These calculated values have been blurred a little, so none is exact

Crystal; Space group; System; Theory; Energy released by the reaction Mg_Hf(-2) + H_i(+1) → Mg_Hf–H_i(-1) [eV]
HfO2; Pca21; interstitial H atom with Mg on the Hf sublattice as its nearest neighbour; approximate HSE06; 0.85